Surrogate-model predictions for materials that may not exist (not calculations):

We ran ML-r²SCAN on Ba3Au4Al4 [I-43m] and found that its predicted band gap is 0.00 eV.
When La<sub>4</sub>RhAu<sub>3</sub> [Pmm2] is calculated with ML-r²SCAN, the predicted band gap is 0.00 eV.
We ran ML-r²SCAN on ScNi<sub>4</sub>Ga [Cmmm] and found that its predicted band gap is 0.00 eV.
When Mg3Ge2 [P43212] is calculated with ML-r²SCAN, the predicted band gap is 0.00 eV.
When Zr<sub>8</sub>C<sub>3</sub>ON<sub>3</sub> [R-3m] is calculated with ML-DFT-LDA, the predicted band gap is 0.00 eV.
When Dy<sub>2</sub>ScGe<sub>2</sub> [P4/mbm] is calculated with ML-GGA-PBEsol (remark: 4f levels left out), the predicted band gap is 0.00 eV.
We ran ML-r²SCAN+rVV10 on SrBi<sub>2</sub>O(BO<sub>3</sub>)<sub>2</sub> [P6<sub>3</sub>/m] and found that its predicted band gap is 3.30 eV.
We ran ML-r²SCAN+rVV10 on SrRhGe [P4/nmm] and found that its predicted band gap is 0.00 eV.
We ran ML-r²SCAN on Zr<sub>5</sub>Al<sub>5</sub>Zn<sub>3</sub>Co<sub>2</sub>Ni<sub>3</sub>Rh<sub>2</sub> [R-3m] and found that its predicted band gap is 0.00 eV.
When Sc<sub>6</sub>Si [I4/mcm] is calculated with ML-r²SCAN, the predicted band gap is 0.00 eV.
We ran ML-r²SCAN on Ti<sub>2</sub>Nb<sub>2</sub>Mo<sub>2</sub>SO<sub>16</sub> [Cm] and found that its predicted band gap is 0.93 eV.
We ran ML-r²SCAN on CaIrGaAl [C2/m] and found that its predicted band gap is 0.00 eV.
When NiInSi<sub>2</sub> [P1] is calculated with ML-r²SCAN, the predicted band gap is 0.00 eV.
When Cs2SrYbSb2 [P-4m2] is calculated with ML-r²SCAN+rVV10, the predicted band gap is 0.30 eV.
We ran ML-r²SCAN+rVV10 on Mg2ZnNi6As6 [C2/m] and found that its predicted band gap is 0.00 eV.
We ran ML-r²SCAN+rVV10 on TlPb<sub>3</sub>Se<sub>3</sub>I [Pm-3m] and found that its predicted band gap is 0.23 eV.
When LaBiF<sub>6</sub> [Amm2] is calculated with ML-r²SCAN, the predicted band gap is 5.59 eV.
We ran ML-r²SCAN+rVV10 on Np4AsS3 [I4/mmm] and found that its predicted band gap is 0.00 eV.
When Rb2Sc2TiSe6 [C2/m] is calculated with ML-r²SCAN+rVV10, the predicted band gap is 0.84 eV.
We ran ML-r²SCAN on TiCrOs6B16 [P-6m2] and found that its predicted band gap is 0.00 eV.
We ran ML-r²SCAN on Ta<sub>63</sub>ReN<sub>64</sub> [I4/mmm] and found that its predicted band gap is 0.00 eV.
We ran ML-r²SCAN on CaBi<sub>2</sub>ZrS<sub>6</sub> [C2/m] and found that its predicted band gap is 1.83 eV.
We ran ML-GGA-PBEsol on GaFe8Os8Ru3 [Ibam] and found that its predicted band gap is 0.00 eV.
When ordered Zn<sub>0.5</sub>Cd<sub>1.5</sub>As<sub>3</sub>Se [Pnma] is calculated with ML-r²SCAN, the predicted band gap is 0.92 eV.
We ran ML-r²SCAN on La3CuSnSb4Pt7 [P4/mmm] and found that its predicted band gap is 0.00 eV.
We ran ML-r²SCAN+rVV10 on ordered Mg<sub>0.5</sub>Zn<sub>0.5</sub>GeP<sub>2</sub> [I-4] and found that its predicted band gap is 1.48 eV.
We ran ML-r²SCAN on La<sub>3</sub>Pt<sub>2</sub>Zn<sub>9</sub> [Immm] and found that its predicted band gap is 0.00 eV.
When AuPd<sub>2</sub>Sb<sub>3</sub> [P-6m2] is calculated with ML-r²SCAN+rVV10, the predicted band gap is 0.00 eV.
We ran ML-r²SCAN on ZrLaPt<sub>6</sub> [P4/mmm] and found that its predicted band gap is 0.00 eV.
When La<sub>4</sub>CuSn<sub>3</sub> [P-62m] is calculated with ML-r²SCAN, the predicted band gap is 0.00 eV.
We ran ML-r²SCAN on GaVO<sub>2</sub>(OH)<sub>2</sub> [C2/m] and found that its predicted band gap is 0.96 eV.
We ran ML-r²SCAN on Ca<sub>2</sub>Zr<sub>7</sub>Zn<sub>10</sub>Cu<sub>5</sub> [Immm] and found that its predicted band gap is 0.00 eV.